Surrogate-model predictions

estimated r2SCAN+rVV10 predicts that P$\bar{4}$3m Cu$_{3}$TaSe$_{4}$(110) on top of Fddd RuGa$_{2}$(111) has a work of interfacial separation of 1.14 J/m².
estimated r2SCAN+rVV10 predicts that Ir(111) in contact with La$_{2}$SiO$_{5}$(100) (remark: this method failed a lab check: a work of adhesion's change between two substrates) has a work of separation (WoS) of 1.09 J/m².